Estimates, from a fitted model

For each compound: ML-estimated thermal conductivity [W/(m K)]; ML-estimated formation enthalpy [eV/atom]; ML-estimated bulk modulus [gigapascals]; ML-estimated highest phonon frequency ω_max [wavenumbers]
In2Pd 95 -0.48 92 160
MoN0.784O0.196 17.7 -0.63 317 660
Gd2TiO5 3.27 -3.68 132 790
K2Sr7V2Co4O19 1.75 -2.47 83 850
NaRuSeO 3.20 -0.97 68 580
Cs6Ge3AsBr5Cl18 0.435 -1.45 10.1 370
IF 1.21 -0.87 11.7 420
Nb4PdS8 3.29 -1.17 86 430
CuCo0.4Sn1.6S4 [Fd-3m] 1.10 -0.52 72 360
Cs2NaVSe4 [#70] 0.62 -1.16 15.6 370
CuCo0.57Sn1.43S4 1.01 -0.54 67 360
YOSbSe2 1.65 -1.73 60 460
KCa3Au6F25 1.04 -2.03 21.1 610
CoClO [#59] 6.7 -1.01 36.8 720
Zr0.52Er0.6Ir0.98Sb0.9 5.5 -1.02 150 230
NiP2S6 5.1 -0.35 23.5 600